Surrogate-model predictions

Crystal & Method & Remark & Work of separation W$_{sep}$ [J/m²] \\
\hline
CuAu(101) coating on TaN-ended tantalum nitride (11$\bar{2}$1) (ε-TaN type) & estimated r²SCAN+rVV10 & this method has passed no lab check, and failed one on pairs that react & 2.55 \\
P6/mmm AlB2(0001) on Pmc21 ScAlN2(100) [wurtzite (11-20)] & estimated r²SCAN+rVV10 & this method failed a lab check: work of separation & 1.96 \\
orthorhombic platinum silicide (100) on orthorhombic potassium aurate (001) & estimated r²SCAN+rVV10 & this method failed a lab check: work of separation & 0.47 \\
orthorhombic phosphorus(010) on hexagonal praseodymium bromide (10$\bar{1}$1) & estimated r²SCAN+rVV10 & - & 0.18 \\